A fitted model's guesses for known or invented materials (not first-principles results).

Crystal & Space group & Method & Remark & Result \\
\hline
triclinic K$_3$In$_3$Br$_4$Cl$_8$ & P$\bar{1}$, No. 2 & ML-r²SCAN and r²SCAN+rVV10 & - & static dielectric constant 6.53 \\
rhombohedral Ba$_3$As$_2$O$_8$(01$\bar{1}$2) on top of monoclinic NbTe$_2$(20$\bar{1}$) & - & ML-r²SCAN+rVV10 & this method failed a lab check & work of separation 0.35 J/m² \\
orthorhombic Ta$_{12}$Sn$_3$Bi & Pmmm, No. 47 & ML-r²SCAN & - & predicted band gap 0.00 eV \\
lanthanum titanium oxide glass (La$_{0.82}$Ti$_{0.18}$O$_{1.59}$) & - & ML-r²SCAN+rVV10 & a learned potential made the glass & formation energy -3.67 eV/atom \\
amorphous Ge39As11Si12Se38 & - & an ML model of a learned potential & - & density 4.34 g/cm³ \\
Fe(110) on Mo-terminated CuAl2-type Mo$_2$B(001) & - & ML-r²SCAN+rVV10 & this method failed a lab check & work of separation 5.15 J/m² \\
LaS/ZnO(10$\bar{1}$0) metal-semiconductor junction & - & ML-r²SCAN with HSE06 band edges & this method failed a lab check & electron barrier -0.16 eV \\
YRh5 on CdTe(110) & - & ML-r²SCAN & - & interface energy -0.18 J/m² \\
P21/m NbSe3(001) on R-3m CdCN2(01-12) & - & ML-r²SCAN+rVV10 with HSE06 band edges & this method failed a lab check & electron barrier 2.88 eV \\
monolayer GaSe on ZrSiS & - & ML-r²SCAN+rVV10 & - & unrelaxed work of separation 0.27 J/m² \\
trigonal magnesium indium selenide (MgIn$_2$Se$_4$) & P$\bar{3}$m1, No. 164 & ML-HSE & - & predicted band gap 1.17 eV \\
cubic ZnSe(100)/tetragonal MgF$_2$(101) heterojunction & - & ML-r²SCAN+rVV10 with HSE06 band edges & - & valence offset (film less substrate) 5.35 eV \\
GaAs0.875P0.125/Al0.9375Ga0.0625As on Si0.75Ge0.25(110) & - & ML-HSE06 + SOC & this method failed a lab check & hole barrier from the first layer into the second 0.49 eV \\
Rh(001) on scheelite-type HfGeO$_4$(001) & - & ML-r²SCAN+rVV10 & this method failed a lab check & work of separation 1.56 J/m² \\
rhombohedral Sc$_5$N$_4$ & R$\bar{3}$m, No. 166 & ML-r²SCAN & - & predicted band gap 0.00 eV \\
stack with a mixed oxide of gallium (50%) and indium (50%) between amorphous SiO$_2$ and amorphous HfO$_2$ at a coverage of 10.9×10¹⁴ cations/cm² & - & ML-r²SCAN & a learned potential made the glass; this method failed a lab check; the HfO2 is largely crystalline & threshold shift -0.037 V \\